| formula | method | remark | unrelaxed work of adhesion [J m⁻²] |
|---|---|---|---|
| crystalline Mo3NbC4 on a-SiO2 | ML-r2SCAN meta-GGA | a learned potential made the glass | 0.54 |
| Nb3W on a-HfO2 | ML-r2SCAN meta-GGA | a learned potential made the glass | 3.12 |
| Cu3Zr on amorphous ZrO2 | ML-r2SCAN meta-GGA | a learned potential made the glass | 2.64 |
| crystalline PtMn on a-Al2O3 | ML-r2SCAN meta-GGA | a learned potential made the glass | 1.76 |
| NiCd on a-Al2O3 | ML-r2SCAN meta-GGA | a learned potential made the glass | 0.59 |
| Si3Pt on amorphous SiO2 | ML-r2SCAN meta-GGA | a learned potential made the glass | 0.92 |
| crystalline Ta3Ni on a-ZrO2, with 7 O/nm² at the interface | ML-r2SCAN meta-GGA | a learned potential made the glass | 3.13 |
| Sb3Y on amorphous SiO2 | ML-r2SCAN meta-GGA | a learned potential made the glass | 0.42 |